Surrogate-model predictions

trigonal BaZnO₂(011̄2) on cubic InP(110) | ML-r2SCAN+rVV10 | interfacial work of separation: 1.1 J m-2
fcc Rh(100) on rock-salt KI(110) | ML-r2SCAN+rVV10 (remark: this method failed a lab check: work of separation) | interfacial work of separation: 0.8 J m-2